## glassy Fe–Ta–P (57 at.% Fe, 27 at.% Ta and 16 at.% P)
ML-DFT-r2SCAN results
remark: a learned potential made the glass; the modulus is about 15% above a fully relaxed glass's
Young's modulus: 161 GPa

## MgCrNi11Ge3 (Pmm2)
ML-DFT-r2SCAN results
bulk modulus: 185 GPa

## Ba2Sr3CaZn2Si4O16 (Pm)
ML-DFT-r2SCAN results
effective mass of holes: 4.4 m₀

## Al-Sr-O-N glass (cation ratio Al:Sr = 54:46, N/(N+O) = 0.2)
ML-DFT-r2SCAN results
remark: a learned potential made the glass
predicted E_gap (incl. tail states): 2.56 eV